# Properties predicted by machine learning for known or invented materials (not first-principles results)

[ML-r2SCAN+rVV10] CuCd2AlSe4 (space group Cm), (010) surface: surface energy γ = 0.47 J m⁻²
[ML-DFT (r2SCAN)] (10-12) hexagonal C2CdScTi2 surface (space group P63/mmc): surface energy γ = 1.82 J m⁻²
[ML-DFT (r2SCAN)] Ru3GaAl2 (space group P4/mmm), (001) surface: surface energy γ = 2.51 J m⁻²
[ML-DFT (r2SCAN)] (010) orthorhombic BaF4Ni surface (space group Cmc21): surface energy γ = 0.41 J m⁻²
[ML-DFT (r2SCAN)] LaYPo2F2 (space group P-4m2), (112) surface: surface energy γ = 0.48 J m⁻²
[ML-r2SCAN+rVV10] (201) orthorhombic Ag2CsI3 surface (space group Pnma): surface energy γ = 0.23 J m⁻²
[ML-r2SCAN+rVV10] (001) tetragonal AlP surface (space group I4/m): surface energy γ = 0.87 J m⁻²
[ML-DFT (r2SCAN)] (170) orthorhombic CHf3Te surface (space group Cmcm): surface energy γ = 1.37 J m⁻²